Properties predicted by machine learning for materials that may not exist (not first-principles results).

Calculations on amorphous Si–Al–Ti–O (18 at.% Si, 15.8 at.% Al, 2.2 at.% Ti and 64 at.% O) with ML-r²SCAN (remark: a learned potential made the glass) yield an estimated band gap Eg including band-tail states of 3.24 eV. Calculations on amorphous La45Si28Al27 oxynitride with 18% N with ML-r²SCAN (remark: a learned potential made the glass) yield an estimated band gap Eg including band-tail states of 3.32 eV. Calculations on amorphous Si–Y–O (29.9 at.% Si, 4.1 at.% Y and 66 at.% O) with ML-r²SCAN (remark: a learned potential made the glass) yield an estimated band gap Eg including band-tail states of 4.96 eV. Calculations on amorphous Ge23Si13Se44S20 with ML-r2SCAN+D3 (remark: a learned potential made the glass) yield an estimated bandgap without tail states of 1.96 eV. Calculations on amorphous Ge–Ta–La–O (12.9 at.% Ge, 12.6 at.% Ta, 6.8 at.% La and 67.6 at.% O) with ML-r²SCAN (remark: a learned potential made the glass) yield an estimated band gap Eg including band-tail states of 3.90 eV. Calculations on amorphous Sb74Mg26 oxynitride with 8% N with ML-HSE06 (remark: a learned potential made the glass) yield an estimated band gap Eg including band-tail states of 3.19 eV. Calculations on amorphous GeSiAsS (atomic ratio Ge:Si:As:S = 22:11:24:43) with ML-r2SCAN+D3 (remark: a learned potential made the glass) yield an estimated bandgap without tail states of 1.76 eV. With ML-r²SCAN, we obtain for amorphous Mg–Si–Ti–La–O (19.6 at.% Mg, 8.2 at.% Si, 7.3 at.% Ti, 5.7 at.% La and 59.2 at.% O) (remark: a learned potential made the glass) an estimated band gap Eg including band-tail states of 3.51 eV.